According to ML-r²SCAN, the (10-11) surface of CoVTe2 [P-3m1, trigonal] has a γ_surf of 0.50 J/m².

At the ML-r²SCAN+U level, the (010) surface of SrNiAs2O7 [P21/c, monoclinic] shows a γ_surf of 0.73 J/m².

According to ML-r²SCAN, the (105) surface of ThRu2Ge2 [I4/mmm, tetragonal] has a γ_surf of 1.55 J/m².

At the ML-r²SCAN level, the (010) surface of Ti2VGe6 [C222, orthorhombic] shows a γ_surf of 1.46 J/m².